ML-r2SCAN+U gives C6H12MnO14P2 in P-1 an effective mass of electrons of 6.6 m_0.

ML-r2SCAN+rVV10 gives triclinic BaRb2Se4U in #2 an effective mass of electrons of 6.9 m_0.

ML-r2SCAN predicts that RbTiIO$_{6}$ in P312 has an effective mass of electrons of 0.99 m_0.

ML-r2SCAN+rVV10 predicts that KAu3GeS4 in P212121 has an effective mass of electrons of 0.54 m_0.

ML-r2SCAN+rVV10 predicts that MgZn$_{3}$Te$_{2}$S$_{2}$ in Pmn2$_{1}$ has an effective mass of electrons of 0.192 m_0.

ML-r2SCAN+U+rVV10 predicts that monoclinic Br4K2O2W in #12 has an effective mass of electrons of 1.94 m_0.

ML-r2SCAN+rVV10 gives tungsten(V) chloride in P-1 an effective mass of electrons of 3.3 m_0.

ML-r2SCAN+U gives NiBi$_{2}$F$_{9}$ in C2 an effective mass of electrons of 5.4 m_0.